These notes report only estimates from a machine-learned model of what the named methods would give, not calculations or measurements. Some random noise has been added.

This section concerns a single F interstitial at the junction of ScNi and Si(001) (remark: an idealized interface), whose interfacial segregation energy (energy at the preferred interface site, taking the semiconductor interior as zero) in ML-estimated r2SCAN is -1.80 eV.
The ML-estimated r2SCAN number for the segregation energy per atom (most stable interface position minus a position inside the semiconductor) of As occupying one Si site at the interface between Cr and SiGe(110) (remark: an idealized interface) is -0.5 eV.
The ML-estimated r2SCAN prediction for the segregation energy per atom (most stable interface position minus a position inside the semiconductor) of interstitial Pt at the buried interface of V3Ir (relaxed from COD 1523683)-covered Ge(001) (remark: an idealized interface) is about -3.0 eV.
In this work, the segregation energy per dopant atom for the S interstitial at the interface that Si(110) forms with NiB (remark: an idealized interface) at the ML-estimated r2SCAN level is about -3.2 eV.
System: Te on the Si sublattice where TaB meets Si(110) (remark: an idealized interface); functional: ML-estimated r2SCAN; interface segregation energy (lowest-energy interface site minus semiconductor bulk site): about -2.1 eV.
Going by ML-estimated r2SCAN, the best-site segregation energy (interface minus semiconductor interior) for S on the Si sublattice where Ni3Si meets SiGe(001) (remark: an idealized interface) should be -2.78 eV.
For a system consisting of an extra Ru atom between lattice sites at an interface site in the Ta2Ni (relaxed from COD 1524530)/Ge(001) stack (remark: an idealized interface), the ML-estimated r2SCAN best-site segregation energy (interface minus semiconductor interior) is -3.4 eV.
